Estimates, from a fitted model

Table. ML-estimated volume per atom [Å³].
V$_{4}$Cu$_{3}$Au$_{6}$S$_{11}$ = 18.93
C$_{18}$H$_{12}$CrCl$_{6}$ (No. 2) = 13.03
NaSr(GeO$_{3}$)$_{2}$ = 13.73
Cs5P8 = 35.3
Yb$_{2}$GeCO$_{7}$ = 11.77
Zn$_{7}$Ru$_{9}$O$_{8}$ (No. 225) = 11.74
Rb$_{3}$Fe$_{2}$O$_{4}$ = 18.83
H18C4P3Cl3O = 11.26
Sr$_{3}$CaSb$_{2}$O = 28.9
MnZn$_{6}$O$_{8}$ = 10.60
K14ZnGe6Se20 = 30.7
CuPtSi = 13.51
Cs4Pd3S12P3 = 29.6
Ce$_{5}$Co$_{19}$B$_{6}$ (No. 191) = 12.19
S$_{0.09}$Se$_{0.91}$Pb = 28.5
Sr$_{2}$Sc$_{2}$Mn$_{2}$O = 24.1
TlH3SBr2N6 = 15.92
Ag$_{2}$Lu$_{3}$Ge$_{3}$ (No. 63) = 20.2
K$_{7}$La$_{13}$Al$_{2}$H$_{4}$O$_{28}$ = 16.01
SrZn$_{2}$Si$_{2}$O$_{7}$ (No. 36) = 13.14
CsC3Pb2H2ON3 = 17.26
Cs$_{2}$LiVCl$_{6}$ = 26.7
BiV0.4Os0.6O = 17.12
SCr$_{2}$C$_{5}$N$_{2}$O$_{6}$ = 16.21